A fitted model's guesses for known or invented materials.

Na2LiAlP2 (sodium lithium aluminum phosphide) in Ibam, no. 72 was studied in ML-HSE06, where its high-frequency dielectric constant ε_∞ equals 5.9.

Within ML-HSE06, on the structure from r2SCAN+U, GaFeGeMo3O14 in P-1, no. 2 is found to have a high-frequency dielectric constant ε_∞ of 3.6.

Within ML-r2SCAN, NiTiO3 in P-31c is found to have a r2SCAN-calculated ε_inf of 6.0.

Ca2Ti3O8 (calcium titanium oxide) in C2/m, no. 12 was studied in ML-r2SCAN+U and HSE06, where its high-frequency dielectric constant ε_∞ equals 4.2.

Sb2N5F11 in C2/c, no. 15 was studied in ML-r2SCAN and r2SCAN+rVV10, where its high-frequency dielectric constant ε_∞ equals 2.0.

Ba3Ga3SbSi2O14 in P-42m, no. 111 was studied in ML-HSE06, where its high-frequency dielectric constant ε_∞ equals 3.0.

Within ML-r2SCAN+U and HSE06, Sr2NbMoO6 (strontium niobium molybdenum oxide) in C2/m, no. 12 is found to have a high-frequency dielectric constant ε_∞ of 5.6.

Within ML-r2SCAN, Rb4SbP3S8 in P-1 is found to have a high-frequency dielectric constant ε_∞ of 4.2.